These calculated values have been blurred a little, so none is exact

approximate HSE06 run on YOF (R-3m), interstitial Ru atoms [+2], rhombohedral (remark: r2SCAN's barrier changed by +0.42 eV from the smaller supercell to the larger, so it may not be converged in the cell's size; In r2SCAN the search met a form with two or more host atoms on other elements' sites, 3.0 eV under the path's top; If the spin changes on the way, to 2 unpaired electrons, the barrier in r2SCAN could be as low as 4.18 eV; If the spin changes on the way, to 2 unpaired electrons, the barrier in HSE06 could be as low as 4.18 eV) finished: migration barrier (within the (0 0 1) plane) = 4.69 eV
approximate r2SCAN run on wurtzite AlN, -2 state of substitutional Sn on the Al sublattice diffusing with a Al vacancy finished: long-range migration barrier (within the (0 0 1) plane) = 2.9 eV
approximate HSE06 run on β-Ga2O3, extra H atom between lattice sites paired with Zr on the Ga sublattice at nearest-neighbour distance finished: pair binding energy for a Fermi level at the host's own trapped hole's level = -0.58 eV
approximate HSE06 run on cubic diamond (C), As_C-S_C pair finished: energy gain upon As_C(+1) + S_C(+1) → As_C–S_C(+2) = -1.69 eV
approximate HSE06 run on zinc-blende GaP (F-43m), S_P substitution paired with a vacant gallium site (remark: v_Ga can rearrange into a lower defect) finished: binding energy in the neutral charge state = 2.79 eV
approximate HSE06 run on Y2O3 (Ia-3), -1 state of H_int, bixbyite (remark: The lowest form's or the saddle's largest moves, in the smaller cell and then in HSE06, add up to over 0.8 Å, so HSE06's value is less sure) finished: long-range migration barrier (in all three dimensions) = 1.83 eV
approximate HSE06 run on monoclinic HfO2 (P21/c), first-neighbour pair formed by the Nb-on-Hf substitution and Ca on the Hf sublattice (remark: the host may rearrange around Ca_Hf–Nb_Hf(+1)) finished: +1/-1 thermodynamic level (from VBM) = 0.09 eV
approximate HSE06 run on Hf0.5Zr0.5O2 in hafnia's polar orthorhombic form, with Hf and Zr in alternate (001) planes, Y on Hf's site next to interstitial H finished: stabilization energy of the pair in Y_Hf(-1) + H_i(-1) → Y_Hf–H_i(-2) = 0.09 eV